Within ML-r2SCAN, amorphous lanthanum tantalum silicon titanium oxide (Ta/(La+Ta+Si+Ti) = 0.44, Si/(La+Ta+Si+Ti) = 0.06, Ti/(La+Ta+Si+Ti) = 0.04) (remark: a learned potential made the glass) is found to have an estimated gap with tail states of 3.93 eV.
cubic Cu<sub>3</sub>Ga [Pm-3m, #221] was studied in ML-r2SCAN, where its average linear thermal expansivity at T = 300 K equals 17.0 ppm/°C.
Within ML-r2SCAN, trigonal Lu<sub>3</sub>Mg [P-3m1, #164] is found to have a bulk modulus of 46.3 GPa.
One arsenic and one palladium atom with their lattice sites swapped in cubic PdAs<sub>3</sub> [Im-3, #204] (charge: 0) was studied in ML-r2SCAN, where its swap energy ΔE<sub>swap</sub> for two nearby atoms equals 1.85 eV.
Within ML-r²SCAN+rVV10, I4/mmm In(101) on Fm-3m NiSn<sub>2</sub>(111) (remark: this method failed a lab check) is found to have a work of interfacial separation of 1.18 J/m2.
Within ML-r²SCAN+rVV10, amorphous gallium lanthanum hafnium oxide (La/(Ga+La+Hf) = 0.29, Hf/(Ga+La+Hf) = 0.1) (remark: a learned potential made the glass) is found to have a formation energy of -2.74 eV per atom.
Fd-3m Ge(110) with an I-42d CuInTe<sub>2</sub>(110) overlayer was studied in ML-r²SCAN+rVV10 with HSE06 band edges, where its VBO (CuInTe<sub>2</sub> − Ge) equals -0.57 eV.
Within ML-r2SCAN, the monoclinic AlSiO<sub>2</sub>N (13-3) surface [Cc, #9] is found to have a surface energy of 1.89 J/m2.
hexagonal Ta<sub>4</sub>C<sub>2</sub>As [P6<sub>3</sub>/mmc, #194] was studied in ML-r2SCAN, where its bulk modulus equals 255 GPa.
rhombohedral KGe<sub>3</sub>Se<sub>6</sub> [R3, #146] was studied in ML-HSE06, where its estimated band gap equals 0.86 eV.
CaSn0.75Ti0.25O3/KTa0.25Nb0.75O3 on PbTiO3(001) was studied in an ML model of a dielectric-dependent hybrid with spin–orbit coupling (remark: this method failed a lab check), where its VBO (CaSn<sub>0.75</sub>Ti<sub>0.25</sub>O<sub>3</sub> − KTa<sub>0.25</sub>Nb<sub>0.75</sub>O<sub>3</sub>) equals -0.44 eV.
triclinic BaSrNiI<sub>3</sub>F<sub>3</sub> [P-1, #2] was studied in ML-r²SCAN+U, where its heat of formation equals -2.56 eV per atom.